A fitted model's guesses for known or invented materials.

When the (311) surface plane of tin(IV) sulfate (Sn(SO4)2) in C2/m, no. 12 (from the bulk band edges) is calculated with ML-hybrid DFT (HSE06), the ionization potential (IP) is 10.20 eV.
We ran ML-r2SCAN+rVV10 on the interface between Ga(010) and Ni2B(112) (CuAl2 type) (remark: this method failed a lab check) and found that its interface separation energy is 3.03 J m⁻².
We ran ML-DFT (r2SCAN) on Ti at infinite dilution in cobalt (Co) in Im-3m, no. 229 and found that its impurity solution energy relative to its pure element is -0.91 eV.
When SiB3(010) on top of BaCu2O2(001) is calculated with ML-r2SCAN+rVV10 with HSE06 band edges, the band offset VBM(SiB3) − VBM(BaCu2O2) is 0.33 eV.
We ran ML-DFT (r2SCAN) on Ga at infinite dilution in aluminum (Al) in P4132, no. 213 and found that its impurity solution energy relative to its pure element is 0.27 eV.
When the (10-1) surface plane of Nb3AlO9 in P21, no. 4 is calculated with ML-DFT (r2SCAN), the ionization potential (IP) is 7.65 eV.
We ran ML-DFT (r2SCAN) on the (201) surface of Fe2NiAl in P4/mmm and found that its work function Φ is 4.58 eV.
When the interface between Os(0001) and ZrSiO4(100) (zircon type) is calculated with ML-r2SCAN+rVV10 with HSE06 band edges, the n-SBH is 2.38 eV.
When the (10-12) surface plane of Cu2HfP2 in P-3m1, no. 164 is calculated with ML-r2SCAN+rVV10, the work function Φ is 4.47 eV.
When Fm-3m PbS(100) on P21/c Bi2O3(11-1) is calculated with ML-r2SCAN+rVV10 with HSE06 band edges, the band offset VBM(PbS) − VBM(Bi2O3) is 1.75 eV.
When glassy Hf-doped Al2O3 (11 cation % Hf) is calculated with ML-r2SCAN+rVV10 (remark: a learned potential made the glass), the formation energy per atom (E_form) is -3.29 eV atom⁻¹.
We ran ML-r2SCAN+D3 on glassy germanium-arsenic-antimony-tellurium-selenium (7 at.% Ge, 23 at.% As, 34 at.% Sb, 28 at.% Te and 8 at.% Se) (remark: a learned potential made the glass) and found that its estimated gap without tail states is 1.04 eV.